Machine-learning estimates, not calculations

Formula, Theory, Remark, Work of separation [J/m²]
Mo3Si(110) [Pm-3n] deposited on Sr3SiO(100) [Pnma], surrogate r2SCAN+rVV10, this method failed a lab check: work of separation, 2.4